Compound; Symmetry; System; Method; Change of the net moment by a vacancy [μB]
MnPdAl2; P-3m1, no. 164; neutral V_{Mn}; ML-r2SCAN; 3.778
Sr6VO8; Fm-3m, no. 225; neutral Vac_{O}; ML-r2SCAN; 1.724
Ti3Zn2O3; R3m, no. 160; neutral V_{O}; ML-r2SCAN; 0.006
NaGe2N3; Cmc21; neutral N vacancy; ML-r²SCAN+rVV10; 0.972
Ca2Ru3O8; C2/m; neutral O vacancy; ML-r2SCAN; 0.017
RhSc3Ru2; Cmmm, no. 65; neutral V_{Rh}; ML-r2SCAN; -0.002
AgAlSiO4; I-4, no. 82; neutral V_{O}; ML-r2SCAN; 0.006
Ti11Re5N15; P4mm, no. 99; neutral V_{N}; ML-PBEsol; 0.001
Mn2Co2IrRhSn2; R3m, no. 160; neutral V_{Co}; ML-r2SCAN; -2.330
LiTl5Ag4Te10; Pc; neutral Ag vacancy; ML-r²SCAN+rVV10; 0.000
RbTlBr4; I4mm, no. 107; neutral V_{Tl}; ML-r²SCAN+rVV10; 0.447
GdCoO2; R-3m, no. 166; neutral V_{O}; ML-r2SCAN; 0.007